Surrogate-model predictions

compound & theory & remark & work of separation (WoS) [J/m2] \\
\hline
trigonal lead metaantimonate (10-12) with a cubic TbMg(100) overlayer & ML-estimated r²SCAN+rVV10 & this method failed a lab check: work of separation & 4.33 \\
I4/mcm Zr2Ni(211) on P6/mmm CoSn(10-10) & ML-estimated r²SCAN+rVV10 & - & 3.74 \\
tetragonal molybdenum dioxide (100) with a tetragonal diiron boride (101) overlayer & ML-estimated r²SCAN+rVV10 & - & 1.82 \\
orthorhombic LaRh(001) with a tetragonal iridium oxide (110) overlayer & ML-estimated r²SCAN+rVV10 & - & 3.32 \\